These calculated values have been blurred a little, so none is exact

When Si in place of one Ga atom next to a Si_Ga substitution in zinc-blende GaP is calculated with approximate HSE06, the +2/+1 thermodynamic level below the CBM is 0.55 eV.
We ran approximate HSE06 on a complex of substitutional silicon on the zinc sublattice and silicon substituting for zinc in wurtzite ZnO (remark: Si_Zn–Si_Zn(+4) may not be converged; at or just beyond a band edge in HSE06) and found that its energy of the +4/+2 transition below the conduction band bottom is 0.11 eV.
When Y at a site normally held by Zr and Mg on the Zr sublattice side by side in baddeleyite (ZrO2) is calculated with approximate HSE06, the -1/-3 level relative to the VBM is 2.06 eV.
When Mg on Hf's site next to interstitial Li in monoclinic HfO2 [P21/c] is calculated with approximate HSE06 (remark: the host may rearrange around Mg_Hf–Li_i(+1)), the thermodynamic charge transition level (+1/-1) from the valence band is 1.4 eV.
When one C atom in place of a host O atom immediately neighbouring one Ga atom in place of a host Si atom in α-quartz SiO2 is calculated with approximate HSE06 (remark: C_O–Ga_Si(+1) has rearranged away from the named sites; C_O–Ga_Si can rearrange into a lower defect), the binding energy of the pair in charge state +1 is 4.32 eV.
When B on Mg's site in MgO [Fm-3m] is calculated with approximate HSE06 (remark: some electrons of B_Mg(-2) may be the host's own), the transition level above valence band (-1/-2) is 6.44 eV.
When the interstitial Ga atom with charge +1 in zircon, ZrSiO4 is calculated with approximate r2SCAN, the long-range migration barrier (along [0 0 1]) is 0.21 eV.
We ran approximate r2SCAN on Sc_Y + V_Y complex, q = -3 in YOF (rhombohedral) and found that its migration barrier (within the (0 0 1) plane) is 2.88 eV.
We ran approximate HSE06 on O replacing a S atom paired with the W vacancy in bulk 2H-WS2 and found that its binding energy (positive if they attract) (O_S(0) + v_W(0) → O_S–v_W(0)) is -0.54 eV.
When the Ca_Ga-Li_Ga pair in wurtzite GaN [P63mc] is calculated with approximate HSE06, the energy gain upon Ca_Ga(-1) + Li_Ga(-2) → Ca_Ga–Li_Ga(-3) is -0.83 eV.
When a magnesium atom occupying a boron site next to magnesium substituting for boron in bulk hexagonal BN is calculated with approximate HSE06 (remark: the host may rearrange around Mg_B–Mg_B(+1); Mg_B–Mg_B can rearrange into a lower defect), the transition level below conduction band (+1/0) is 4.46 eV.
When a selenium atom occupying a phosphorus site paired with substitutional selenium on the phosphorus sublattice in zinc-blende InP is calculated with approximate HSE06, the binding energy (positive if they attract) (Fermi level at the valence band's top) is -0.26 eV.
When the +1 state of F substituting O and migrating via a O vacancy in La2O3 (hexagonal) is calculated with approximate r2SCAN (remark: At the highest saddle the closed shell isn't the lowest electronic state; In r2SCAN a state with 2 unpaired electrons is lower at the lowest form or the saddle, and no path was calculated in it), the rate-limiting migration barrier (within the (0 0 1) plane) is 1.48 eV.
When a nearest-neighbor pair of La on the Hf site and Al at a Si site in hafnon, HfSiO4 is calculated with approximate HSE06 (remark: Al_Si–La_Hf can rearrange into a lower defect), the transition level above valence band (-1/-2) is 1.35 eV.
We ran approximate HSE06 on Zn substituting for Cu next to Cl on the O sublattice in cuprite Cu2O (remark: the host may rearrange around Cl_O–Zn_Cu(-2); the host may rearrange around Cl_O(-1)) and found that its stabilization energy of the pair in Cl_O(-1) + Zn_Cu(-1) → Cl_O–Zn_Cu(-2) is 1.27 eV.
When Al in place of one Zn atom next to a Si_Ga substitution in InGaZnO4 [P2/m] (an ordered alloy) is calculated with approximate HSE06, the binding energy (positive if they attract) (Fermi level at the conduction band's bottom) is -0.37 eV.
When the nearest-neighbour configuration of O on the N sublattice and O on the N sublattice in Si2N2O [Cmc21] is calculated with approximate HSE06, the complex binding energy with E_F at the valence band's top is -0.82 eV.
We ran approximate HSE06 on the first-neighbour pair formed by one Mo atom in place of a host In atom and an interstitial H atom in cubic In2O3 and found that its Fermi-level-dependent binding energy at the conduction band's bottom is -0.46 eV.
We ran approximate HSE06 on the Ta_Hf-O_i complex in HfZrO4 [Pc] (an ordered alloy) (remark: the host may rearrange around Ta_Hf–O_i(0)) and found that its neutral binding energy is 1.32 eV.
We ran approximate r2SCAN on La hopping via vacancies in SnO2 [P42/mnm] (rutile, on Sn's site, paired with a vacancy of Sn, charge -5) (remark: The guest and the vacancy have formal charges of one sign, so they may repel, and be kept together only by the definition) and found that its migration barrier (along [0 0 1]) is 3.11 eV.
When the +1 state of the Co interstitial in 3C-SiC (unpaired electrons: 2) is calculated with approximate r2SCAN, the hopping barrier for long-range diffusion (in all three dimensions) is 2 eV.
We ran approximate HSE06 on In at a site normally held by Si as a nearest neighbour of the Au-on-Si substitution in diamond cubic Si [Fd-3m] and found that its E(0/-1) − E_VBM is 0.43 eV.
When a vacancy of Se next to interstitial H in zinc-blende ZnSe is calculated with approximate HSE06, the energy gain upon v_Se(0) + H_i(+1) → v_Se–H_i(+1) is 2.03 eV.
We ran approximate HSE06 on Ca on La's site next to Sr on La's site in rhombohedral LaAlO3 and found that its E_C − ε(+1/0) is 5.25 eV.